Surrogate-model predictions

Compound; Theory; Remark; Work of interfacial separation [J/m2]
FePt(101) (P4/mmm)/TaSi₂(10-11) (P6₄22); estimated r2SCAN+rVV10; -; 3.7
Re(10-11) (P6₃/mmc)/NaCl(110) (Fm-3m); estimated r2SCAN+rVV10; this method failed a lab check: work of separation; 0.6